Estimates, from a fitted model

The ML-estimated melting point of Be2Mn has a value of 1700 kelvin.
Typical value at room temperature, ML-estimated melting point T_m of Cr1 Ge1 Ti1: 1678 K
In the case of Li2 Mg1 S4 Sn1, the room-temperature ML-estimated melting point is 1100 kelvin.
The ML-estimated melting temperature T_m exhibited by Ce2Ga17 is 821 kelvin.
One useful number: Al9 Mg26 Ru8 has an ML-estimated melting point of 1100 K.